| crystal | symmetry | method | remark | result |
|---|---|---|---|---|
| C₉H₁₆BrCuNO₈ | #2 | ML-r²SCAN+rVV10 | - | C11 29 GPa |
| NiHfPt | Cm | ML-DFT-r2SCAN | - | rms electron group velocity at EF 4.00 ×10⁵ m/s |
| Cu1 Li1 O4 Ta1 | #74 | ML-DFT-r2SCAN | - | transverse elastic wave velocity vt 2.87 km/s |
| Ge1 Ta2 V9 | #123 | ML-DFT-r2SCAN | - | spectral reflectance R(λ) at 550 nm 53.8 % |
| Tl2BaO4 | I41/a | ML-r²SCAN+U | - | atomic volume 17.1 Å^3/atom |
| Br2 I4 K2 Nb1 | #139 | ML-r²SCAN+rVV10 shifted to the HSE06 gap | - | absorption coefficient at 589 nm from direct transitions 0.3 per μm |
| Al6 La1 Ni4 | #187 | ML-DFT-r2SCAN | - | rms electron group velocity at EF 5.11 ×10⁵ m/s |
| Hf4Ge3O | Cmmm | ML-DFT-r2SCAN | probably metallic, and in good metals electrons carry most of the heat | minimum lattice thermal conductivity 0.809 W/mK |